Estimates for ideal, clean interfaces

* Ir₂Si(001) [Pnma] on a ThN(100) [Fm-3m] substrate: ML-r2SCAN+rVV10 work of separation 3.1 J/m2
* CsAu(110) [Pm-3m] on a SrS₂(112) [I4/mcm] substrate: ML-r2SCAN+rVV10 work of separation 0.8 J/m2
* TiSi₂(010) [Cmcm] on a LaRh₂(100) [Fd-3m] substrate: ML-r2SCAN+rVV10 work of separation 3.8 J/m2
* Ti₂C(111) [Fd-3m] on a LaRu₂(111) [Fd-3m] substrate: ML-r2SCAN+rVV10 work of separation 3 J/m2
* PtCoO₂(01-12) [R-3m] on a NbN(10-11) [P-6m2] substrate: ML-r2SCAN+rVV10 work of separation 3.6 J/m2
* Nb₂AlC(0001) [P6₃/mmc] on a Ta₅B₆(010) [Cmmm] substrate: ML-r2SCAN+rVV10 work of separation 6.3 J/m2
* Rh(100) [Fm-3m] on an AlAs(111)A [F-43m] substrate: ML-r2SCAN+rVV10 (remark: this method failed a lab check: work of separation) work of separation 3.1 J/m2
* Cmcm ScGe(010) on I-42d SiO2(100): ML-r2SCAN+rVV10 (remark: this method failed a lab check: work of separation) work of separation 2.3 J/m2
* Ti₂N(110) [P4₂/mnm] on a SrZnF₄(112) [I4₁/a] substrate: ML-r2SCAN+rVV10 (remark: this method failed a lab check: work of separation) work of separation 2.3 J/m2
* Ni₂Si(100) [Pnma] on a LaGa₂(0001) [P6/mmm] substrate: ML-r2SCAN+rVV10 work of separation 3.1 J/m2
* Hf₅Ge₃(10-10) [P6₃/mcm] on a K₂SnCl₆(110) [Fm-3m] substrate: ML-r2SCAN+rVV10 (remark: this method failed a lab check: work of separation) work of separation 2 J/m2
* NiS(11-20) [R3m] on a C(111) [Fd-3m] substrate: ML-r2SCAN+rVV10 (remark: this method failed a lab check: work of separation) work of separation 3 J/m2